Surrogate-model predictions for real and hypothetical materials (not calculations).

* amorphous Ge32S39Ga29: ML-r2SCAN with HSE06's shift (remark: a learned potential made the glass; this method failed a lab check) estimated Tauc bandgap E_g 0.98 eV
* ScRhPtAl in F-43m, (110) surface: ML-r2SCAN work function φ 4.15 eV
* tetragonal VNbCu₂Si₂ (0 0 1) in No. 115: ML-r2SCAN surface energy γ 1.82 J/m2
* Zr impurity in Al at T = 400 K: ML-r2SCAN free energy of solute segregation to grain boundaries -0.47 eV
* Sn7GeS16 in Immm, neutral Ge vacancy, Ge-rich: ML-r2SCAN formation energy 3.27 eV
* orthorhombic P in No. 64, Rh as a dilute alloying solute: ML-r2SCAN+rVV10 ΔH_sol (elemental solute reference) 0.17 eV
* K2ZnPb2UO9 in P-3c1, (10-10) surface: ML-r2SCAN ionization potential 5.87 eV
* a-SnO₂-Al₂O₃-ZnO (27.1 mol% ZnO and 17.6 mol% Al₂O₃, balance SnO₂): ML-r2SCAN+rVV10 (remark: a learned potential made the glass) E_form -2.13 eV atom⁻¹
* GaSb(111)A [F4̄3m] with a LaNi₂(111) [Fd3̄m] overlayer: ML-r2SCAN+rVV10 with HSE06 band edges (remark: this method failed a lab check) Schottky barrier to the conduction band 0.38 eV
* a-Se₆₉Ge₂₉As₂: ML-r2SCAN with HSE06's shift (remark: a learned potential made the glass; this method failed a lab check) estimated Tauc bandgap E_g 1.66 eV
* triclinic C₂₂H₃₆CdBr₆O₁₀S₄ in No. 2: ML-r2SCAN+rVV10 estimated band gap 3.32 eV
* tetragonal BiBaNaO₄ in No. 107: ML-r2SCAN effective mass of holes 3.6 m₀